compound, space group, method, remark, estimated band gap [eV]
CsKTl2Cl4, P2/m, ML-HSE06, -, 4.30
Hg2Nb3YO8, Pca21, ML-HSE06, -, 0.14
RbNbSe2, Pnma, ML-G0W0 with spin-orbit coupling, -, 1.00
Na2Li2NbRhO6, C2, ML-DD-RSH-CAM with spin-orbit coupling, -, 5.18
Np2AgTl3S6, C2/m, ML-HSE06, -, 1.36
MgLa3C4, Pm, ML-HSE06, -, 0.00
V2BiRb3O8, P-3m1, ML-HSE06, -, 4.51
SnLu2O4, P21/c, ML-HSE06, -, 2.38
Zr2BiBa3O9, P-3m1, ML-HSE06, -, 0.00
Ca2OCl2, C2/c, ML-DD-r²SCANH with spin-orbit coupling, -, 7.55
ZrPdF8, Pca21, ML-HSE06, -, 3.20
Sn4Mg4Ag8BiTe15, Cm, ML-HSEsol, -, 0.00
RhCuAg2O4, P2/m, ML-HSE06, -, 0.11
Sn3GeSe4, Pmn21, ML-HSE06, -, 0.69
Ge2TiO6, C2/m, ML-HSE06, -, 4.19
Ag3Li9As4, I-42m, ML-HSE06, -, 0.98
SnCdRh2, Fm-3m, ML-HSE06, -, 0.00
MgCu2SiO4, I-42m, ML-DD-r²SCANH with spin-orbit coupling, -, 3.02
F16H16Cl2N2O3, P-1, ML-HSE06, -, 5.93
BiSrPt2Sm, C222, ML-HSE06, 4f levels left out, 0.00
C8H4N2S2, P21/c, ML-HSE06, -, 3.38
AlPtHfLi, F-43m, ML-HSE06, -, 1.76
SrGe2O2N2, P1, ML-HSE06, -, 4.25
Na4IrO5, Imm2, ML-GW (G0W0 from r²SCAN), -, 2.23
Ga2BiS4, Cmcm, ML-HSE06, -, 1.67
CaSr4Te5, I4/m, ML-HSE06, -, 2.51
BeAl4S7, Cc, ML-GW (G0W0 from r²SCAN), -, 4.86
Tl6Li4S3O15, Cmcm, ML-HSE06, -, 4.10
Mg2CdK2O4, C2/m, ML-HSE06, -, 3.42
BaLi2GeSeO3, Cm, ML-HSE06, -, 4.22
InScSr2Se5, Cmc21, ML-HSE06, -, 2.24
Ta3Cr3PPtS16, P-1, ML-HSE06, -, 0.76